* Ca₂N–WSi₂N₄ monolayer interface: ML-r2SCAN+rVV10 unrelaxed work of separation 0.77 J/m²
* In(001)–ZrNCl monolayer interface: ML-r2SCAN+rVV10 unrelaxed work of separation 0.29 J/m²
* monolayer WSi2N4 on W(111): ML-r2SCAN+rVV10 unrelaxed work of separation 0.48 J/m²
* Rh(100)–BiOCl monolayer interface: ML-r2SCAN+rVV10 unrelaxed work of separation 0.77 J/m²
* TiS₂–Bi₂Te₃ monolayer interface: ML-r2SCAN+rVV10 unrelaxed work of separation 0.26 J/m²
* Re(101̄0)–GaTe monolayer interface: ML-r2SCAN+rVV10 unrelaxed work of separation 1.98 J/m²
* monolayer WSi2N4 on Td-MoTe2: ML-r2SCAN+rVV10 unrelaxed work of separation 0.27 J/m²
* monolayer WSi2N4 on Pd(111): ML-r2SCAN+rVV10 unrelaxed work of separation 0.62 J/m²
* monolayer GaTe on Ru(11-20): ML-r2SCAN+rVV10 unrelaxed work of separation 2.28 J/m²
* Ru(0001)–WSe₂ monolayer interface: ML-r2SCAN+rVV10 unrelaxed work of separation 1.30 J/m²
* Zn(101̄0)–arsenene monolayer interface: ML-r2SCAN+rVV10 unrelaxed work of separation 0.41 J/m²
* Sn(101)–α-In₂Se₃ monolayer (tetrahedral In down) interface: ML-r2SCAN+rVV10 unrelaxed work of separation 0.28 J/m²
* W(110)–PtTe₂ monolayer interface: ML-r2SCAN+rVV10 unrelaxed work of separation 1.98 J/m²
* monolayer MoSSe (S side down) on NbSe2: ML-r2SCAN+rVV10 unrelaxed work of separation 0.31 J/m²
* Pt(111)–TiS₃ monolayer interface: ML-r2SCAN+rVV10 unrelaxed work of separation 1.56 J/m²
* As(0001)–phosphorene monolayer interface: ML-r2SCAN+rVV10 unrelaxed work of separation 0.31 J/m²